ML estimates for possibly hypothetical materials (not calculations):

At the ML-DFT-r2SCAN level, HfRuGa₂ [No. 63] shows a states at the Fermi level of 0.541 per eV per atom.

According to ML-DFT-r2SCAN, Sr4Ni2CuZn [R-3m] has a states at the Fermi level of 0.76 per eV per atom.

At the ML-DFT-r2SCAN level, Rh₆In₂C [No. 225] shows a states at the Fermi level of 0.74 per eV per atom.

At the ML-r2SCAN+rVV10 level, SnPt₃Se₆ [No. 63] shows a states at the Fermi level of 0.135 per eV per atom.

At the ML-r2SCAN+rVV10 level, BaLa₂Np₂PtS₅ [No. 143] shows a states at the Fermi level of 0.214 per eV per atom.

At the ML-r2SCAN+rVV10 level, Y₄Bi₂AsS [No. 10] shows a states at the Fermi level of 0.265 per eV per atom.

According to ML-DFT-r2SCAN, U₂Ni₃Si [No. 194] has a states at the Fermi level of 0.91 per eV per atom.

According to ML-DFT-r2SCAN, Ni₄Ir₃Pt₄ [No. 148] has a states at the Fermi level of 1.12 per eV per atom.

According to ML-DFT-r2SCAN, Mg₃Cu₃Ga₂ [No. 189] has a states at the Fermi level of 0.263 per eV per atom.

According to ML-DFT-r2SCAN, Ti₄SnC₂As [No. 187] has a states at the Fermi level of 0.372 per eV per atom.

At the ML-DFT-r2SCAN level, VCu₂Zn [No. 139] shows a states at the Fermi level of 0.446 per eV per atom.

At the ML-DFT-r2SCAN level, Ca₂La₂O₃ [No. 12] shows a states at the Fermi level of 0.348 per eV per atom.